Machine-learning estimates for known or invented materials:

[ML-DFT-HSE06] Bi2NbO6 (Pc): average electron effective mass = 1.68 m_0